Estimated by a model fitted to DFT

Task: estimate the estimated HSE06 result for a complex of C on the Si site and Sb replacing a C atom in 4H-SiC (remark: shallow levels aren't counted).
Answer: E(+2/+1) − E_VBM 0.27 eV

Q: What does ML-estimated HSE06 give for a nearest-neighbor pair of interstitial H and K replacing a Hf atom in monoclinic HfO2 (P21/c)?
A: The charge-conserving binding energy for K_Hf(-3) + H_i(+1) → K_Hf–H_i(-2) is 1.24 eV.